Properties predicted by machine learning for known or invented materials (not simulated directly):

Formula  Space group  System  Functional  Remark  Result
germanium-antimony-selenium glass (25 at.% Ge, 24 at.% Sb and 51 at.% Se)  -  -  ML-r2SCAN with HSE06's shift  a learned potential made the glass; this method failed a lab check  predicted optical band gap (Tauc) 0.92 eV
trigonal SiO2(10-10)/Ge2As2Te5(0001) interface  -  -  ML-r2SCAN+rVV10 with HSE06 band edges  -  barrier height for holes going from the film to the substrate -3.99 eV
rhombohedral MgSn(BO3)2  R-3, No. 148  Zn atom occupying an O lattice site (ZnO)  ML-DFT-HSE06  further charges may be stable  (0/+) level relative to the valence band maximum 3.84 eV
tetragonal Fe2OsAl2  I4/mmm, No. 139  (0 0 1) surface  ML-DFT-r2SCAN  -  WF 3.70 eV
cubic MgCoRuSi  F-43m, No. 216  -  ML-DFT-r2SCAN  -  Drude plasma energy ħΩ_p 5.25 eV
Sr0.5Pb0.5TiO3–La0.5Y0.5AlO3 heterointerface on Sr0.5Pb0.5TiO3(001)  -  -  an ML model of a dielectric-dependent hybrid+SOC  this method failed a lab check  barrier height for electrons going from the first layer to the second layer 2.94 eV
TeCrO4  Ima2  -  ML-DFT-r2SCAN  -  conduction-band effective mass 1.21 m₀
Al12Zn15IrRh2  P-31m  (2-1-11) surface  ML-DFT-r2SCAN  -  surface energy per unit area 1.03 J/m2
Na31.4In14.4Ge5.7O48.6 glass  -  -  ML-DFT-r2SCAN  a learned potential made the glass  static relative permittivity 10.5
SrAgSbSe3  P21/m  -  ML-r2SCAN and r2SCAN+rVV10  -  static relative permittivity 57.5
Ga2Al2As2O9  Pbam  Mg on Al's site, in the growth that favours it most  ML-r2SCAN with HSE06 band edges  further charges may be stable  defect formation energy at mid-gap 0.42 eV
LiY2O2N  R3m  at 300 K  ML-DFT-r2SCAN  -  isotopically pure lattice thermal conductivity 7.8 W/mK
crystalline TaZr on an amorphous Al2O3 substrate, interfacial oxygen 7 nm⁻²  -  -  ML-DFT-r2SCAN  a learned potential made the glass; this method failed a lab check  effective work function (EWF) 3.48 eV
tetragonal MgAu4Zn2  I4/mmm, No. 139  (3 0 1) surface  ML-r2SCAN+rVV10  -  WF 4.63 eV
hexagonal VTaIr6  P-6m2, No. 187  -  ML-DFT-r2SCAN  -  modulus of rigidity 203 GPa
tetragonal Sc3MgAl2  P4/mmm, No. 123  -  ML-DFT-r2SCAN  -  predicted band gap 0.00 eV